Estimated by a model fitted to DFT

With ML-predicted r2SCAN+rVV10, we obtain for zirconium dihydride (101) grown on lanthanum oxybromide (001) (remark: this method failed a lab check: work of separation) a work of separation of 0.4 J/m². Calculations on Pm-3m RuAl(100) on Pn-3m Ag2O(100) with ML-predicted r2SCAN+rVV10 (remark: this method failed a lab check: work of separation) yield a work of separation of 4 J/m². Calculations on Pbca ZnSb(100) on Pm-3m KMgF3(100) with ML-predicted r2SCAN+rVV10 yield a work of separation of 0.2 J/m². Calculations on CuAl(11-2) grown on chromium dioxide (110) with ML-predicted r2SCAN+rVV10 yield a work of separation of 2.5 J/m². Calculations on beryllium(10-10) grown on Ta2Se(001) with ML-predicted r2SCAN+rVV10 yield a work of separation of 0.6 J/m². Calculations on scandium trialuminide (100) grown on cobalt monogermanide (001) with ML-predicted r2SCAN+rVV10 yield a work of separation of 3.9 J/m². Calculations on trititanium aluminide (10-10) grown on strontium selenide (100) with ML-predicted r2SCAN+rVV10 (remark: this method failed a lab check: work of separation) yield a work of separation of 1.6 J/m². Calculations on Fd-3m YRh2(111) on Pm-3m NdB6(111) with ML-predicted r2SCAN+rVV10 yield a work of separation of 2.7 J/m².